Machine-learning estimates, not calculations

Pm-3m PdCu3(100) on Pnma TiSi(110)
functional: ML-estimated r²SCAN+rVV10
work of separation: 3.31 J/m²

Li(110) on Ti2N(110) (anti-rutile structure)
functional: ML-estimated r²SCAN+rVV10
remark: this method has passed no lab check, and failed one on pairs that react
work of separation: 1.95 J/m²

Cmcm BaZnOS(011) on C2/m As2Te3(001)
functional: ML-estimated r²SCAN+rVV10
work of separation: 0.51 J/m²

Fd-3m YNi2(110) on I4/mmm TiGa3(101)
functional: ML-estimated r²SCAN+rVV10
work of separation: 3.64 J/m²